formula	symmetry	case	method	result
V2IrSnLa2O2	P-4m2	-	ML-HSE	predicted band gap with spin-orbit coupling 0.08 eV
RuCu3Zn2Al12Mg3	R-3m	-	ML-r²SCAN	permittivity at 633 nm (ε2) 31.0
Sc2LaRb3S6	C2/m	-	ML-r2SCAN+rVV10 shifted to the HSE06 gap	birefringence at 589 nm 0.157
Sr (0001) on top of Ir (111)	-	-	ML-r2SCAN+rVV10	contact potential -2.85 eV
HfCoP2O8	R-3	-	ML-r2SCAN+U	bulk over shear modulus 1.42
Ac2NaRbO4	P2_1	-	ML-r²SCAN	electron density of states mass 0.43 m_e
CaCuCO3F2	Pna2_1	-	ML-r²SCAN	net moment 0.029 μB per atom
OsNaRbO4	I-4	(103) surface plane	ML-r²SCAN	filled surface states above valence top 0.302 eV
NpKCl3	Pnma	-	ML-r2SCAN+rVV10	electron mass (along c) 4.7 m_e
C11H16AtClNOPt	P-1	-	ML-r2SCAN+SOC	valence spin splitting 0.00 meV
BeNaN	Cmce	-	ML-r²SCAN	density 2.27 g/cm³
Li2Al3SbO5F4	P212121	-	ML-HSE	predicted least direct gap 5.55 eV